To the reader: each result here is what a machine-learned model estimates the named functional would give, not a calculation or measurement. Some random noise has been added.

Going by surrogate DFT-r2SCAN, the work of separation (relaxed, with the impurity staying on whichever surface gives the lower energy) for TaN-ended ditantalum nitride (-12-11) coated with copper(001), with 2.9e14 N atoms per square centimetre at the boundary (remark: not checked against measurements) should be 2.3 J/m^2.
Using surrogate r2SCAN+rVV10, we find that the work of separation (relaxed separated slabs minus the joined interface, per unit area, with the impurity on its preferred side) for dimolybdenum carbide (111) coated with lithium(110), with 3.1 atoms of S per square nanometre at the boundary (remark: this method has passed no lab check, and failed one on pairs that react) is about 2.24 J/m^2.
As for one Cr atom in an interstitial position trapped by a vacant site bordered by three As in substitutional positions in diamond cubic Si (Fd-3m), the capture energy (drop in energy on adding one neutral interstitial to the neutral cluster) with surrogate DFT-HSE06 comes out at 2.08 eV.
For Cu_i-O_Si in diamond cubic elemental silicon (Fd-3m), surrogate DFT-HSE06 gives the E_bind (positive if bound) for neutral defects as 1.7 eV.
We consider a layer of vanadium(110) on a substrate of lead fluoride (111) with 1.2e15 S atoms per square centimetre sandwiched between them (remark: this method failed a lab check: a work of adhesion's change between two substrates), for which the surrogate r2SCAN+rVV10 relaxed film-substrate work of separation is 0.4 J/m^2.
Applied to As-site C adjacent to As-site Cl in GaAs (gallium arsenide), surrogate DFT-HSE06 gives the binding energy of the complex (neutral pair from neutral constituents, isolated defects minus complex) as 1.41 eV.
In the case of the Ti<sub>i</sub>–Hf<sub>Zn</sub> complex in zincblende zinc sulphide, the binding energy (energy cost of separating the pair) for neutral defects from surrogate DFT-HSE06 is 1.3 eV.
For a system consisting of the Sb(Ge)–Al(i) center in zinc-blende Si0.5Ge0.5 (F-43m, #216, chemically ordered alloy), the surrogate DFT-HSE06 binding energy E_b for neutral pair from neutral constituents (isolated defects minus complex) is 0.26 eV.
With the surrogate DFT-HSE06 functional, the interstitial binding energy (relative to the existing neutral cluster and a distant neutral interstitial, positive if bound) for a dopant-vacancy complex of composition GaV in diamond cubic Si (Fd-3m) after capturing H at an interstitial site works out to 2.4 eV.
For the Bi2NV cluster in diamond-cubic Ge (Fd-3m, no. 227) (remark: all defects neutral), the total binding energy expected from surrogate DFT-HSE06 is 4.85 eV.
For Hf at an interstitial site at the interface of silicon(110) with an overlayer of palladium (remark: an idealized interface), the interfacial dopant segregation energy at the surrogate DFT-r2SCAN level of theory is about -3.0 eV.
For the Mn–Pd complex (Mn_Si–Pd_i) in zinc blende Si0.5Ge0.5 (ordered alloy), the surrogate DFT-HSE06 binding energy (neutral defects, energy cost of separating the pair) is 1.79 eV.
[surrogate DFT-r2SCAN] The interfacial segregation energy (energy at the preferred interface site, taking the semiconductor interior as zero) for the Hf_i defect at the buried interface of YPd3 (relaxed from COD 1522384)-covered silicon(001) (remark: an idealized interface) is -2.4 eV.
Within the surrogate DFT-HSE06 approximation, the pairing energy for neutral defects (energy cost of separating the pair) for interstitial Au next to interstitial O in diamond cubic Si (Fd-3m) takes the value 0.5 eV.
